Approximate values from a learned model for known or invented materials:

| Compound | Space group | System | Method | Result |
|---|---|---|---|---|
| Ho2S3 | Pnma, no. 62 | - | ML-r²SCAN | Young's modulus 118 GPa |
| LaAcCr2O8 | I-4m2, no. 119 | - | ML-r²SCAN+U | distance to the next valence band of its spin 1.649 eV |
| Tl3USe4 | P2/c | - | ML-r²SCAN+rVV10 shifted to the HSE06 gap | efficiency of an ideal solar cell 0.5 μm thick by direct absorption 26.5 % |
| Sc2Zn2Ag3Pd | R-3m, no. 166 | - | ML-r²SCAN | permittivity at 633 nm (ε2) 8.5 |
| Cs2NaGdF6 | Fm-3m | - | ML-r²SCAN | distance to the next conduction band of its spin 0.00 eV |
| BiCuSn | P21/m, no. 11 | - | ML-r²SCAN+rVV10 | Young's modulus 54 GPa |
| Sr3AlAs3 | Pnma, no. 62 | - | ML-r²SCAN with spin–orbit coupling | conduction spin splitting 0.0 meV |
| ZnSnSbAs | Cc, no. 9 | at 300 K | ML-r²SCAN+rVV10 | frequency below which heat is carried (50%) 34.8 cm-1 |